RbAlSeS (Cc, no. 9) / ML-HSE06+D3 / estimated minimum direct energy gap: 4.14 eV
Ba2Sn3O8 (C2/m, no. 12) / ML-r2SCAN / vibrational free energy F_vib at T = 600 K: -69 meV/atom
La2Ni6B (R-3m, no. 166) / ML-r2SCAN / N(E_F): 0.363 per eV per atom
Ca2TeS (P6_3/mmc, no. 194) / ML-r2SCAN / amorphous limit of the lattice thermal conductivity: 0.680 W/m-K
Ca(111) on KTaO3(110) (cubic perovskite structure) / ML-r2SCAN+rVV10 / metal–substrate distance: 1.06 Å
CsCaBr2Cl (P4/m, no. 83) / ML-r2SCAN+rVV10 / Θ_D: 190 K
Li7TaO6 (R3, no. 146), at 300 K / ML-r2SCAN / median MFP of heat-carrying phonons: 30.2 nm
Ti4O2Sb3 (P6mm, no. 183) / ML-r2SCAN / density: 6.01 g/cm^3